Surrogate-model predictions

Q: What does ML-estimated r2SCAN+rVV10 give for tetragonal strontium disulfide (112) on top of rhombohedral NaInSe2 (10-14)?
A: The work of separation is 0.61 J m⁻².

Task: estimate the ML-estimated r2SCAN+rVV10 result for tetragonal Sr2Nb5O9 (001) on top of hexagonal InGaO3 (11-20) (remark: this method failed a lab check: work of separation).
Answer: work of separation 2.25 J m⁻²

Q: What does ML-estimated r2SCAN+rVV10 give for Fd-3m ScNi2(100) on P4/nmm ZrS(001)?
A: The work of separation is 1.87 J m⁻².

Q: What does ML-estimated r2SCAN+rVV10 give for orthorhombic hafnium disilicide (001) on top of monoclinic tantalum diantimonide (20-1)?
A: The work of separation is 1.84 J m⁻².

Task: estimate the ML-estimated r2SCAN+rVV10 result for cubic Sc3InN (100) on top of tetragonal bismuth oxyiodide (001) (remark: this method failed a lab check: work of separation).
Answer: work of separation 0.73 J m⁻²

Q: What does ML-estimated r2SCAN+rVV10 give for cubic palladium (100) on top of rhombohedral KDyS2 (10-14) (remark: this method failed a lab check: work of separation)?
A: The work of separation is 1.66 J m⁻².

Task: estimate the ML-estimated r2SCAN+rVV10 result for P63/mmc Hf2S(0001) on Pm-3m YPd3(111).
Answer: work of separation 3.76 J m⁻²

Task: estimate the ML-estimated r2SCAN+rVV10 result for cubic NiMnSb (111) on top of cubic actinium dihydride (111).
Answer: work of separation 2.11 J m⁻²

Q: What does ML-estimated r2SCAN+rVV10 give for orthorhombic thallium(III) fluoride (101) on top of cubic manganese sulfide (100)?
A: The work of separation is 1.62 J m⁻².

Task: estimate the ML-estimated r2SCAN+rVV10 result for orthorhombic Sr2SnS4 (100) on top of monoclinic indium tantalate (110).
Answer: work of separation 1 J m⁻²

Task: estimate the ML-estimated r2SCAN+rVV10 result for Fm-3m Co2FeAl(111) on Pnma PtSi(101).
Answer: work of separation 4.28 J m⁻²

Q: What does ML-estimated r2SCAN+rVV10 give for rhombohedral Zr3O (10-11) on top of orthorhombic Ca3Ti2O7 (100) (remark: this method failed a lab check: work of separation)?
A: The work of separation is 1.59 J m⁻².

Task: estimate the ML-estimated r2SCAN+rVV10 result for orthorhombic Pt2Ge3 (100) on top of rhombohedral germanium telluride (11-20) (remark: this method failed a lab check: work of separation).
Answer: work of separation 1.51 J m⁻²

Q: What does ML-estimated r2SCAN+rVV10 give for hexagonal vanadium phosphide (10-10) on top of tantalum nitride (10-10) (P-6m2)?
A: The work of separation is 1.26 J m⁻².

Task: estimate the ML-estimated r2SCAN+rVV10 result for cubic ZrRu (110) on top of cubic cobalt monosilicide (100).
Answer: work of separation 4.06 J m⁻²

Task: estimate the ML-estimated r2SCAN+rVV10 result for F-43m ZnTe(110) on R-3m NaHF2(11-20).
Answer: work of separation 0.35 J m⁻²

Q: What does ML-estimated r2SCAN+rVV10 give for orthorhombic V2B3 (010) on top of orthorhombic palladium monogermanide (011)?
A: The work of separation is 3.16 J m⁻².

Q: What does ML-estimated r2SCAN+rVV10 give for Pm-3n Mo3Ga(110) on P63/mmc Cr2AlC(0001)?
A: The work of separation is 5.14 J m⁻².

Task: estimate the ML-estimated r2SCAN+rVV10 result for hexagonal technetium (0001) on top of tin selenide (100) (Pnma) (remark: this method failed a lab check: work of separation).
Answer: work of separation 1.94 J m⁻²

Task: estimate the ML-estimated r2SCAN+rVV10 result for a titanium aluminide (101)/Ta-terminated tungsten carbide-type tantalum nitride (0001) stack (remark: this method has passed no lab check, and failed one on pairs that react).
Answer: work of separation 4.72 J m⁻²

Q: What does ML-estimated r2SCAN+rVV10 give for R-3c Ni3C(01-12) on Fm-3m Al(111)?
A: The work of separation is 4.29 J m⁻².

Q: What does ML-estimated r2SCAN+rVV10 give for cubic erbium arsenide (100) on top of orthorhombic Ta5B6 (111)?
A: The work of separation is 2.31 J m⁻².

Task: estimate the ML-estimated r2SCAN+rVV10 result for Pm-3m TiRu(100) on R-3m PdCoO2(0001).
Answer: work of separation 5.88 J m⁻²

Task: estimate the ML-estimated r2SCAN+rVV10 result for monoclinic Sr2Ru3O10 (10-1) on top of orthorhombic zirconium disilicide (010).
Answer: work of separation 4.91 J m⁻²

Task: estimate the ML-estimated r2SCAN+rVV10 result for P6422 TaSi2(10-10) on Cmcm Pd3S(110).
Answer: work of separation 4.22 J m⁻²

Q: What does ML-estimated r2SCAN+rVV10 give for cubic niobium (111) on top of cubic K2Pt (111) (remark: this method failed a lab check: work of separation)?
A: The work of separation is 2.13 J m⁻².

Task: estimate the ML-estimated r2SCAN+rVV10 result for hexagonal hafnium (0001) on top of cubic copper (100).
Answer: work of separation 3.87 J m⁻²

Q: What does ML-estimated r2SCAN+rVV10 give for Cmcm Zr3AlN(021) on Pmmn TaNi3(001)?
A: The work of separation is 4.39 J m⁻².

Q: What does ML-estimated r2SCAN+rVV10 give for orthorhombic platinum monogermanide (001) on top of tetragonal protactinium (110)?
A: The work of separation is 3.47 J m⁻².

Task: estimate the ML-estimated r2SCAN+rVV10 result for I4/mmm TiAl3(112) on 4H SiC(11-20) (remark: this method failed a lab check: work of separation).
Answer: work of separation 2.98 J m⁻²

Q: What does ML-estimated r2SCAN+rVV10 give for P63/mmc Mg(0001) on Fm-3m Ni(110)?
A: The work of separation is 3.1 J m⁻².

Task: estimate the ML-estimated r2SCAN+rVV10 result for hexagonal iron monostannide (0001) on top of hexagonal titanium (0001).
Answer: work of separation 4.31 J m⁻²